Neural-network predictions for materials that may not exist (not calculations):

YTiTaO6 (yttrium titanium tantalate) (I4mm) by ML-HSE06 -> predicted band gap 4.2 eV
BiPO4 (bismuth phosphate) (Fd-3m) by ML-GW (G0W0 from r2SCAN) -> predicted band gap 5.7 eV
CsMg2NaP5Rb2 (P-1) by ML-HSE06 -> predicted band gap 1.3 eV
Wadsley–Roth Nb9O25V by ML-HSE06 -> predicted band gap 3.5 eV
AsCr2Fe2P3 (Pca21) by ML-HSE06 -> predicted band gap 0.0 eV
Al4Ge9O36Sc8 (P-1) by ML-HSE06 -> predicted band gap 5.8 eV
O6Sn2Th (Immm) by ML-HSE06 -> predicted band gap 3.7 eV
Pd2Sr2Y (C2/c) by ML-HSE06 -> predicted band gap 0.0 eV
O8W3Zn2 (P63mc) by ML-HSE06 -> predicted band gap 3.0 eV
GeO (germanium monoxide) (P212121) by ML-DD-r2SCANH with spin-orbit coupling -> predicted band gap 2.1 eV
NiO6PtRa2 (P-3m1) by ML-HSE06 -> predicted band gap 2.8 eV
Ga4InN5 (Cmc21) by ML-DD-RSH-CAM with spin-orbit coupling -> predicted band gap 2.8 eV
BrC2F8N2Sb (P21/m) by ML-HSE06 -> predicted band gap 4.5 eV
SbZrO3F (P-1) by ML-HSE06 -> predicted band gap 4.2 eV
AlH6K2Li (R-3m) by ML-HSE06 -> predicted band gap 3.6 eV
FMgSbSr (P4/nmm) by ML-HSE06 -> predicted band gap 1.7 eV
KO14P4Rh2 (P-1) by ML-HSE06 -> predicted band gap 0.2 eV
Ce2Cs5F12 (C2/m) by ML-HSE06 -> predicted band gap 0.0 eV
BeCoO8W2 (P1) by ML-HSE06 -> predicted band gap 3.7 eV
NaMnO4 (sodium permanganate) (I41/amd) by ML-DD-r2SCANH with spin-orbit coupling -> predicted band gap 4.5 eV
Ga4O13Rb14 (P21/c) by ML-HSE06 -> predicted band gap 3.7 eV
CsCuCl3 (cesium copper trichloride) (P4/mbm) by ML-HSE06 -> predicted band gap 2.1 eV
CsLiGa2S2Br4 (C2/c) by ML-HSE06 -> predicted band gap 4.2 eV
Sc5GeS5 (C2/m) by ML-HSE06 -> predicted band gap 0.0 eV